# Surrogate-model predictions for materials that may not exist (not calculations)

At the ML-r²SCAN level, a (013)-oriented surface of ThTiSi₂ (thorium titanium silicide) (space group P2₁/m) shows a vacuum work function of 3.70 eV.
At the ML-r²SCAN level, CaY₂Se₂Te₂ (space group P2/m) shows a K0 of 38.9 GPa.
According to ML-r²SCAN+rVV10, a-Al₀.₆₁Mg₀.₃₉O₁.₃₁ (remark: a learned potential made the glass) has a formation energy relative to the pure elements of -3.13 eV atom⁻¹.
At the ML-r²SCAN+rVV10 level, Cmcm ScGe(111) on I-42d ZnSnAs2(110) (remark: this method failed a lab check) shows a work of separation W_sep of 1.33 J/m^2.
According to ML-r²SCAN+U, MgNi9O10 (space group P-1) has a K0 of 206 GPa.
At the ML-HSE06 level, a (110)-oriented surface of ZnAl₂S₄ (zinc aluminum sulfide) (space group I4̄) (from the bulk band edges) shows a VBM depth below vacuum of 8.02 eV.
At the ML-r²SCAN level, CuIn₂Ge₂N₅ (space group P2₁) shows a K0 of 158 GPa.
At the ML-r²SCAN+rVV10 level, a-In₀.₅₇Ge₀.₄₃O₁.₇₁ (remark: a learned potential made the glass) shows an E-modulus of 94 GPa.
At the ML-r²SCAN and r²SCAN+rVV10 level, RbYZnCl₆ (rubidium yttrium zinc chloride) (space group P3̄1c) shows a static dielectric constant of 6.30.
According to ML-r²SCAN, a (101̄1)-oriented surface of Ta₂AlB₆ (tantalum aluminum boride) (space group P6/mmm) has a vacuum work function of 4.44 eV.
At the ML-r²SCAN+rVV10 level, Ge₁₀H₁₄Br₂Ru (space group P1̄) shows an average electron effective mass of 1.03 m0.
According to ML-r²SCAN+rVV10, neutral Va_Ag in AgYSe₂ (silver yttrium selenide) (space group P3̄m1) (Ag-rich growth conditions) has a defect formation enthalpy ΔHf of 0.43 eV.
At the ML-r²SCAN+rVV10 level, the HfN(100)–monolayer SnO interface shows an unrelaxed work of adhesion of 1.18 J/m^2.
According to ML-r²SCAN, amorphous Co53Y26Si21 oxide (remark: a learned potential made the glass) has a dielectric constant κ (static) of 12.8.
According to ML-r²SCAN, NbOs intermetallic (space group Cmcm) has a plasma frequency of 5.18 eV.
At the ML-HSE06 level, NaCuF₃ (sodium copper fluoride) (space group P4/mbm) shows an estimated electronic band gap of 4.37 eV.
At the ML-r²SCAN with HSE06 band edges level, Va_Zn in ZnPtTeO₆ (space group P312) (remark: further charges may be stable) shows a transition level ε(+1/0) measured from the VBM of 0.57 eV.
At the ML-r²SCAN level, a (100)-oriented surface of Sb₃N₅ (space group C2/c) shows a VBM depth below vacuum of 5.23 eV.
According to ML-r²SCAN+rVV10, Rb₂CuZnCl₅ (rubidium copper zinc chloride) (space group Cmc2₁) has a hole effective mass of 6.9 m0.
According to ML-HSE06, HfI2Br2 (space group P2/c) has an estimated electronic band gap of 3.23 eV.
At the ML-r²SCAN with HSE06 band edges level, the Ta–AlN(101̄0) interface (remark: this method failed a lab check) shows an electron Schottky barrier of 2.49 eV.
According to ML-r²SCAN, Cs₂RbTlF₆ (cesium rubidium thallium fluoride) (space group Fm3̄m) has an average electron effective mass of 0.75 m0.
At the ML-r²SCAN with HSE06 band edges level, F_S in SrB₂S₄ (space group P2₁/c) (optimal growth conditions for forming the defect) (remark: further charges may be stable) shows a defect formation energy at mid-gap of 1.48 eV.
At the ML-r²SCAN+D4 level, a (310)-oriented surface of Mn₃NbTe₆As₂ (space group C2/m) shows a vacuum work function of 4.87 eV.